formula & space group & functional & RI (long-wavelength limit) \\
\hline
monoclinic LiBiTiO4 & P2/c & ML-r2SCAN shifted to the HSE06 gap & 2.23 \\
monoclinic Cs2Sc2ThS6 & C2/m & ML-r2SCAN+rVV10 shifted to the HSE06 gap & 2.21 \\
rhombohedral MnSe & R-3m & ML-r2SCAN+rVV10 shifted to the HSE06 gap & 2.61 \\
triclinic C15H19ClO3 & P-1 & ML-r2SCAN+rVV10 shifted to the HSE06 gap & 1.69 \\
monoclinic BSbS4 & P21/c & ML-r2SCAN+rVV10 shifted to the HSE06 gap & 2.55 \\
triclinic AgH16C18N5Cl2 & P-1 & ML-r2SCAN+rVV10 shifted to the HSE06 gap & 1.85 \\
cubic Cs2LiSbCl6 & Fm-3m & ML-r2SCAN+rVV10 shifted to the HSE06 gap & 1.93 \\
trigonal Rb6OTe2 & P-3m1 & ML-r2SCAN+rVV10 shifted to the HSE06 gap & 1.96 \\
tetragonal YGa2O4Cl & P4/mmm & ML-r2SCAN shifted to the HSE06 gap & 1.87 \\
monoclinic Lu2SnF8 & C2/m & ML-r2SCAN shifted to the HSE06 gap & 1.71 \\
orthorhombic Zr3Sb2(PO4)6 & Fddd & ML-r2SCAN shifted to the HSE06 gap & 1.78 \\
B2SiO4Te & Pbcm & ML-r2SCAN shifted to the HSE06 gap & 1.89 \\